Predictions of a model fitted to DFT for known or invented materials

(010) Ta3O surface in Cmc21, #36 by ML-DFT-PBEsol → workfunction 4.2 eV
LaAsO3 in Pnma by ML-r2SCANh → total (electronic + ionic) dielectric constant 16